The numbers that follow are not calculations or measurements: all are machine-learned estimates of what the specified method would give. Some random noise has been added.

The value we adopt for the estimated r2SCAN meta-GGA dopant segregation energy (positive if the dopant prefers the semiconductor interior to every interface site) of S occupying one Si site at the interface between GdSi (FeB type) and SiGe(110) (remark: an idealized interface) is about -4.82 eV.
For a system consisting of the Mo(110)/Sr-terminated SrHfO$_{3}$(010) stack with F at a coverage of 0.11 ML between the layers (remark: this method failed a lab check: a work of adhesion's change between two substrates), the estimated r2SCAN+rVV10 relaxed adhesion energy (work per area to split the interface, minimized over which surface keeps the impurity) is 1.17 J/m².
The value we adopt for the estimated HSE06 hybrid DFT binding energy (positive if they attract) (between neutral defects) of a pair made of the platinum interstitial and the scandium interstitial in diamond cubic Si is 1.3 eV.
Based on estimated r2SCAN meta-GGA, the work of separation (relaxed separated slabs minus the joined interface, per unit area, with the impurity on its preferred side) for a layer of Cu(111) on a substrate of MgGa$_{2}$O$_{4}$(001) with S at 0.33 monolayer coverage sandwiched between them (remark: not checked against measurements) is estimated at 0.1 J/m².
What does estimated HSE06 hybrid DFT give for the total cluster binding energy of a vacant site bordered by two C and two Bi in substitutional positions in germanium (Ge) (remark: all defects neutral)? 3.73 eV.
Estimated r2SCAN meta-GGA predicts the relaxed work of separation (impurity left on the energetically preferred surface) for the interface between Na(110) and BaO(001) containing C at a dose of 1.1e15 cm^-2 (remark: not checked against measurements) to be about 0.11 J/m².
For an interface holding 5.0e14 F atoms per square centimetre between Re(0001) and AlN(11$\bar{2}$0) (remark: this method failed its lab check), we find the estimated r2SCAN+rVV10 separation energy per unit area (after relaxation, impurity kept on the side that minimizes the energy) to be about 1.9 J/m².
